Within ML-r²SCANh, HfGeO4 [Aem2, #39] is found to have an optical permittivity ε_opt of 3.98.
Within ML-HSE, BeZnTe8S3 [C2/c, #15] is found to have an optical permittivity ε_opt of 12.2.
Tl2SeO4 [P2_12_12_1, #19] was studied in ML-HSE06, on the structure from HSEsol, where its HSE06 electronic dielectric constant equals 3.58.
Within ML-r²SCAN and r²SCAN+rVV10, Li3CuAt4 [I-42m] is found to have an optical permittivity ε_opt of 4.04.
In2GeSe [I-42d, #122] was studied in ML-r²SCAN and r²SCAN+rVV10, where its optical permittivity ε_opt equals 13.2.
Within ML-r²SCAN, KAlO2 (potassium aluminum oxide) [Pna2_1, #33] is found to have an ion-clamped dielectric constant (r²SCAN) of 2.54.
RuBe2H6 [R-3] was studied in ML-HSE, where its optical permittivity ε_opt equals 3.92.
PbCr2(PO4)2 [R-3, #148] was studied in ML-r²SCAN+U and HSE06, where its optical permittivity ε_opt equals 3.63.
Within ML-HSE, Hf5Co2H10C5N14O4 [P-1, #2] is found to have an optical permittivity ε_opt of 3.71.
Within ML-r²SCAN, C12H18 [P-1] is found to have an ion-clamped dielectric constant (r²SCAN) of 2.71.
Within ML-HSE, HgBeTe2 (mercury beryllium telluride) [Cm, #8] is found to have an optical permittivity ε_opt of 8.8.
Within ML-HSE, NaMg(SO4)F [P-1, #2] is found to have an optical permittivity ε_opt of 2.22.